Rough figures, taken from calculations and perturbed at random

Compound; Symmetry; Case; Method; Fixed-charge binding energy for Ga_Al(0) + Hf_Al(-1) → Ga_Al–Hf_Al(-1) [eV]
theta-Al2O3; C2/m; substitutional Hf on the Al sublattice beside Ga in place of one Al atom; approximate HSE06; 0.7